Surrogate-model predictions

Q: What does ML-HSE06 give for a nearest-neighbor pair of interstitial O and an extra, interstitial N atom in wurtzite GaN (P63mc)?
A: The binding energy for E_F pinned at the valence band's top is 1.35 eV.